Compound	Symmetry	Method	Cell volume per atom [Å³ per atom]
GaMoO4	I41md	ML-r²SCAN+U	10.6
Hf$_3$TaMn$_8$	R3m	ML-r²SCAN	15.4
InSiTe$_3$	P$\bar{3}$1m	ML-HSE06+D3	29.4
CsRb$_2$SiRuS$_5$	P1	ML-HSE06+D3	28.2